Estimates from a network trained on simulations for known or invented materials

ML-r2SCAN run on TiVO4 (211) (I23), from the bulk band edges finished: ionisation energy = 6.07 eV
ML-HSE06 run on SrAlSe(AsSe4) (P21/c), (100)-oriented surface, from the bulk band edges finished: ionisation energy = 6.02 eV
ML-r2SCAN run on GeMoO4 (101) (P-1), from the bulk band edges finished: ionisation energy = 5.92 eV
ML-HSE06 run on Rh2O3(II)-type In2O3 (001), from the bulk band edges finished: ionisation energy = 7.77 eV